Surrogate-model predictions

At the ML-r2SCAN+rVV10 level, TmAu(111) on a ZnTe(110) substrate (remark: this method failed a lab check: work of separation) shows an ideal work of separation (W_sep) of 1.53 J/m2.

According to ML-r2SCAN+rVV10, R-3m PdCoO2(0001) on Fm-3m GdSb(100) has an ideal work of separation (W_sep) of 3.49 J/m2.